Estimated by a model fitted to DFT

Ga2O3, Ni in interstitial configuration with charge 0, β-phase; ML-estimated r2SCAN; activation energy for migration 0.37 eV
La2O3 in P-3m1, Se hopping via vacancies, hexagonal, on O's site, paired with a vacancy of O, charge 0; ML-r2SCAN; long-range migration barrier 2.93 eV
ZrO2 in P42/nmc, Ga migration by the interstitial mechanism, tetragonal, charge +1; ML-predicted r2SCAN; migration energy 1.57 eV
bixbyite In2O3, interstitial C [-2]; ML-estimated r2SCAN; migration enthalpy 1.94 eV
TiO2 in I41/amd, Be_Ti–V_Ti pair, q = -6, anatase; estimated r2SCAN; hopping barrier for long-range diffusion 1.89 eV
ZnTe in F-43m, migration of interstitial phosphorus, zinc-blende, charge +3; estimated r2SCAN; hopping barrier for long-range diffusion 0.98 eV
CoSi2 in Fm-3m, Sn_Si bound to a nearest-neighbour Si vacancy, fluorite-type; estimated r2SCAN; energy barrier for diffusion (excluding formation) 2.3 eV
silicon, vacancy-mediated vanadium diffusion on the Si sublattice, net charge 0; ML-estimated r2SCAN; migration barrier 1.67 eV
diamond, Sc_C–V_C pair [-1]; ML-estimated r2SCAN; migration barrier 9.18 eV
ZnO in P63mc, Ti in interstitial configuration [+2], wurtzite; estimated r2SCAN; hopping barrier for long-range diffusion 1.08 eV
litharge-type SnO, K_i in the +1 charge state; ML-predicted r2SCAN; energy barrier for diffusion (excluding formation) 0.53 eV
SiC in F-43m, N_Si–V_Si pair carrying total charge -1, 3C; ML-estimated HSE06; migration barrier 6.18 eV